Properties predicted by machine learning for real and hypothetical materials (not first-principles results).

[ML-DFT (r2SCAN)] Rh2Ni6Yb3 in Im-3m, #229: bulk modulus = 128 GPa
[ML-r2SCAN+U] MnZnF4 in Pnc2, #30: bulk modulus = 101 GPa
[ML-r2SCAN+rVV10] C24H14 in P21/c, #14: bulk modulus = 13.9 GPa
[ML-DFT (r2SCAN)] RuRbS2 in C2/c, #15: bulk modulus = 24.3 GPa